Properties predicted by machine learning for real and hypothetical materials (not first-principles results)

| formula | symmetry | functional | vl [km s⁻¹] |
|---|---|---|---|
| Cr6Ga16MoW | R-3m | ML-DFT-r2SCAN | 4.94 |
| Hf2RhSr | Cmcm | ML-DFT-r2SCAN | 3.39 |
| Ca6MgNi16PtY6 | P21/m | ML-DFT-r2SCAN | 4.52 |
| AlO3Tm | Pnma | ML-r2SCAN+U | 7.00 |